Estimates, from a fitted model

Columns: ML-estimated Debye temperature θ_D [kelvin]; ML-estimated formation enthalpy [eV atom⁻¹]; ML-estimated shear modulus [GPa]; ML-estimated room-temperature thermal conductivity [W/(m K)]
SrNiS2 333, -1.4, 28.7, 2.09
SrSb12Ir4 248, -0.42, 51, 2.67
AuSnGe2 196, -0.02, 23.5, 22.5
LuCdPd4 253, -0.67, 51, 39.2
Fe2CuRh2O7 419, -1.3, 56, 5.5
Zn0.2Mn0.8RhBi3 118, -0.16, 14.6, 5.2
Hf2ZrNiCo2Al3 369, -0.61, 75, 11.9
KZnInTe3 153, -0.70, 11.4, 0.81
CeSiAu (I4_1md) 247, -0.8, 44.3, 2.58
Ca2Ti2P2IF2 309, -2.2, 32.5, 1.98
HfRe2SiC 338, -0.51, 118, 11.6
Zr2CuNi3 354, -0.40, 65, 12.7
ScRe2SiC 360, -0.52, 105, 15.1
Eu2SnO5 379, -3.0, 61, 4.33
SrTmV2O6 (Pnma) 495, -3.1, 82, 2.18
Pb0.1Sn0.9O0.16Te0.84 183, -0.42, 19.1, 0.78
CuYSO 351, -2.3, 46.7, 2.53
Zr0.23Pd2.77 283, -0.24, 54, 37.9
SrAl0.81Ga0.19Ge 275, -0.55, 35.2, 10.8
PrNiAsO 275, -1.9, 41.1, 3.15
Zn3Te6Ge2 182, -0.34, 16.1, 1.84
SmCo2Bi2 206, -0.34, 33.3, 9.1
BaBi2 142, -0.76, 17.0, 6.3
BrF 144, -0.58, 6.0, 1.32
PtTiS (P2_13) 340, -1.1, 69, 3.78
Nd3Ge4Pt7 228, -1.0, 44.0, 9.5
F15FeZr3 356, -3.7, 27.8, 2.16
LaEu3Sb3 193, -1.3, 26.1, 1.23
PrCoC5 468, -0.09, 67, 16.3
Y5Si3Ag 330, -0.75, 48.4, 3.15
Ba2Zn 143, -0.15, 9.0, 13.2
Ti2PdIn 298, -0.43, 45.0, 12.0